ML-r²SCAN shifted to the HSE06 gap gives Ca2PtO4 in #55 an optical absorption edge at 1 μm⁻¹ (direct transitions only) of 3.4 eV.
ML-r²SCAN+rVV10 shifted to the HSE06 gap gives CsLiPuS3 in #11 an optical absorption edge at 1 μm⁻¹ (direct transitions only) of 1.7 eV.
ML-r²SCAN shifted to the HSE06 gap gives Fe4Mo2Se9O27 in #176 an optical absorption edge at 1 μm⁻¹ (direct transitions only) of 2.7 eV.
ML-r²SCAN shifted to the HSE06 gap predicts that CaMgO2 in P21/m has an optical absorption edge at 1 μm⁻¹ (direct transitions only) of 5.9 eV.
ML-r²SCAN+rVV10 shifted to the HSE06 gap predicts that GeTeCl in C2/m has an optical absorption edge at 1 μm⁻¹ (direct transitions only) of 1.6 eV.
ML-r²SCAN+rVV10 shifted to the HSE06 gap predicts that HgBeSe2 in R3m has an optical absorption edge at 1 μm⁻¹ (direct transitions only) of 1.4 eV.
ML-r²SCAN shifted to the HSE06 gap predicts that Se3MnO8 in Cmcm has an optical absorption edge at 1 μm⁻¹ (direct transitions only) of 4.3 eV.
ML-r²SCAN shifted to the HSE06 gap predicts that RbAgGeF6 in #2 has an optical absorption edge at 1 μm⁻¹ (direct transitions only) of 5.7 eV.
ML-r²SCAN shifted to the HSE06 gap gives ordered K0.5Li0.5F in #15 an optical absorption edge at 1 μm⁻¹ (direct transitions only) of 9.0 eV.
ML-r²SCAN+U shifted to the HSE06 gap gives NiInF5 in #15 an optical absorption edge at 1 μm⁻¹ (direct transitions only) of 5.8 eV.
ML-r²SCAN+U+rVV10 shifted to the HSE06 gap gives Cs4Na2Cr2MoBr15 in #4 an optical absorption edge at 1 μm⁻¹ (direct transitions only) of 2.2 eV.
ML-r²SCAN+U shifted to the HSE06 gap gives CaYNiF7 in #11 an optical absorption edge at 1 μm⁻¹ (direct transitions only) of 7.0 eV.